Machine-learning estimates, not calculations

BP (110) deposited on CaMgC2O6 (10-11); estimated r²SCAN+rVV10; ideal work of separation: 0.37 J/m^2
Pnnm CaCl2(010) on C2/c Al2Ge2O7(11-1); estimated r²SCAN+rVV10; ideal work of separation: 0.57 J/m^2
P-3m1 SrMg2N2(10-11) on R-3m NaLuS2(10-14); estimated r²SCAN+rVV10; ideal work of separation: 0.66 J/m^2
Bi2Ru2O7 (111) deposited on Cu2GeTe3 (101); estimated r²SCAN+rVV10; ideal work of separation: 1.27 J/m^2